Machine-learning estimates, not calculations

Formula; Space group; Case; Method; Result
HfSiO4; I41/amd; Ti_{Hf}-Be_{i}; ML-estimated HSE; binding energy of the complex for Ti_{Hf}^0 + Be_{i}^+2 -> (Ti_{Hf}-Be_{i})^+2 (positive = bound) 0.42 eV
InGaZnO4; P2/m; P_{In}-Ti_{Zn}, alloy in an ordered configuration; surrogate HSE; binding energy of the complex for neutral pair from neutral constituents (positive = bound) 0.33 eV
alpha-Al2O3; -; In_{Al}-Y_{Al}; ML-estimated HSE; binding energy of the complex for In_{Al}^-2 + Y_{Al}^0 -> (In_{Al}-Y_{Al})^-2 (positive = bound) 0.54 eV
4H-SiC; P63mc; Sc on Si's site next to interstitial H; ML-HSE; binding energy of the complex for Sc_{Si}^-1 + H_{i}^-1 -> (Sc_{Si}-H_{i})^-2 (positive = bound) -0.02 eV
zincblende CdTe; F-43m; C_{Cd}-Li_{Cd}; surrogate HSE; binding energy of the complex for neutral pair from neutral constituents (positive = bound) 1.05 eV
HfZrO4; Pc; Cu_{Hf}-K_{Zr}, alloy in an ordered configuration; estimated HSE; binding energy of the complex for Cu_{Hf}^-2 + K_{Zr}^-3 -> (Cu_{Hf}-K_{Zr})^-5 (positive = bound) -0.15 eV
hexagonal La2O3; -; C_{O}-Ga_{O}; ML-predicted HSE; binding energy of the complex for neutral pair from neutral constituents (positive = bound) 2.48 eV
wurtzite AlN; -; Ag_{Al}-Ca_{Al}; ML-estimated HSE; binding energy of the complex for Fermi energy at the conduction band edge (positive = bound) -0.88 eV
ZrSiO4; I41/amd; B on Si's site next to Li on Zr's site; ML-predicted HSE; binding energy of the complex for B_{Si}^-1 + Li_{Zr}^-3 -> (B_{Si}-Li_{Zr})^-4 (positive = bound) -0.99 eV
diamond cubic Si; -; Co_{Si}-Mn_{i}; surrogate HSE; binding energy of the complex for Co_{Si}^0 + Mn_{i}^+1 -> (Co_{Si}-Mn_{i})^+1 (positive = bound) 1.23 eV
tetragonal GeO2; -; Se_{O}-Y_{Ge}; surrogate HSE; binding energy of the complex for Se_{O}^+2 + Y_{Ge}^-1 -> (Se_{O}-Y_{Ge})^+1 (positive = bound) 1.32 eV
monoclinic HfO2; -; N_{O}-Sc_{Hf}; ML-predicted HSE; binding energy of the complex for N_{O}^-1 + Sc_{Hf}^-1 -> (N_{O}-Sc_{Hf})^-2 (positive = bound) -0.4 eV
alpha-quartz SiO2; -; Ge_{Si}-Te_{O}; estimated HSE; binding energy of the complex for Ge_{Si}^0 + Te_{O}^+2 -> (Ge_{Si}-Te_{O})^+2 (positive = bound) 0.88 eV
rocksalt MgO; -; C_{O}-Na_{Mg}; ML-HSE; binding energy of the complex for C_{O}^0 + Na_{Mg}^-1 -> (C_{O}-Na_{Mg})^-1 (positive = bound) 0.07 eV
rutile TiO2; P42/mnm; Se_{O}-Zr_{Ti}; ML-estimated HSE; binding energy of the complex for Se_{O}^0 + Zr_{Ti}^0 -> (Se_{O}-Zr_{Ti})^0 (positive = bound) -0.19 eV
beta-Ga2O3; C2/m; N_{O}-Ni_{i}; ML-predicted HSE; binding energy of the complex for Fermi energy at mid-gap (positive = bound) 0.98 eV